Surrogate-model predictions

Within ML-predicted r2SCAN+rVV10, P6/mmm LaCu2(0001) on a Pm-3m Cu3Au(100) substrate is found to have an ideal work of separation of 3.1 J m-2. Os(0001) deposited on WC-terminated ζ-Fe2N-type W2C(110) was studied in ML-predicted r2SCAN+rVV10 (remark: this method has passed no lab check, and failed one on pairs that react), where its ideal work of separation equals 4.73 J m-2. Pmmn Cu3Al(100) on a P42/mnm MnO2(101) substrate was studied in ML-predicted r2SCAN+rVV10 (remark: this method failed a lab check: work of separation), where its ideal work of separation equals 2.49 J m-2. I4/mcm Ta5Si3(110) on Fm-3m Cu(111) was studied in ML-predicted r2SCAN+rVV10, where its ideal work of separation equals 3.71 J m-2. Within ML-predicted r2SCAN+rVV10, Fm-3m Au(100) on a Pbcn Mo2C(101) substrate is found to have an ideal work of separation of 3.13 J m-2. Within ML-predicted r2SCAN+rVV10, Fd-3m LaRu2(111) on a P63mc GaN(10-10) substrate (remark: this method failed a lab check: work of separation) is found to have an ideal work of separation of 2.26 J m-2. Within ML-predicted r2SCAN+rVV10, P42/mnm MgF2(100) on P4/nmm LaOF(001) is found to have an ideal work of separation of 1.34 J m-2. Within ML-predicted r2SCAN+rVV10, Pnma Ir3Si4(100) on a Fm-3m NaCl(110) substrate (remark: this method failed a lab check: work of separation) is found to have an ideal work of separation of 0.46 J m-2. Within ML-predicted r2SCAN+rVV10, P4/mbm YB4(110) on P4/nmm PrOCl(001) (remark: this method failed a lab check: work of separation) is found to have an ideal work of separation of 0.74 J m-2. I4/m Nb5Te4(110) on a P-3m1 MgI2(0001) substrate was studied in ML-predicted r2SCAN+rVV10 (remark: this method failed a lab check: work of separation), where its ideal work of separation equals 0.2 J m-2. Pm-3m NdB6(111) on a Fm-3m Ag(111) substrate was studied in ML-predicted r2SCAN+rVV10, where its ideal work of separation equals 1.59 J m-2. Within ML-predicted r2SCAN+rVV10, Pbcn Mo2C(111) on a Fm-3m Rh(111) substrate is found to have an ideal work of separation of 4.49 J m-2. Within ML-predicted r2SCAN+rVV10, P4/mbm YB4(100) on an I41/amd Sn(110) substrate is found to have an ideal work of separation of 2.14 J m-2. Within ML-predicted r2SCAN+rVV10, Fd-3m TiW(100) [bcc (100)] on a Fm-3m Pb(100) substrate is found to have an ideal work of separation of 2.25 J m-2. Within ML-predicted r2SCAN+rVV10, Cmcm Zr3AlN(001) on a R-3m RbLaS2(10-11) substrate (remark: this method failed a lab check: work of separation) is found to have an ideal work of separation of 1.03 J m-2. F-43m GaP(110) on P21/c LaTaO4(001) was studied in ML-predicted r2SCAN+rVV10, where its ideal work of separation equals 0.85 J m-2. Pm-3m MgAu(110) on an I4/mmm MoSi2(001) substrate was studied in ML-predicted r2SCAN+rVV10, where its ideal work of separation equals 2.32 J m-2. Within ML-predicted r2SCAN+rVV10, Fm-3m PaN(100) on a Pm-3m KMgH3(100) substrate (remark: this method failed a lab check: work of separation) is found to have an ideal work of separation of 0.4 J m-2. Within ML-predicted r2SCAN+rVV10, Pm-3n W(100) on a Cmcm ScSi(001) substrate is found to have an ideal work of separation of 4.01 J m-2. Pm-3m Fe4N(100) on a Fm-3m Ir(111) substrate was studied in ML-predicted r2SCAN+rVV10, where its ideal work of separation equals 5.78 J m-2. Pnma PtGe(001) on a Pm-3m TbMg(110) substrate was studied in ML-predicted r2SCAN+rVV10, where its ideal work of separation equals 2.66 J m-2. Zn(0001) deposited on C(110) (diamond type) was studied in ML-predicted r2SCAN+rVV10 (remark: this method failed its lab check), where its ideal work of separation equals 2.5 J m-2. Pm-3m VTc(110) on a Fdd2 Sr3P4(100) substrate was studied in ML-predicted r2SCAN+rVV10 (remark: this method failed a lab check: work of separation), where its ideal work of separation equals 2.82 J m-2. Fm-3m AgBr(100) on R-3m Ba3Nb2O8(01-12) was studied in ML-predicted r2SCAN+rVV10, where its ideal work of separation equals 0.56 J m-2.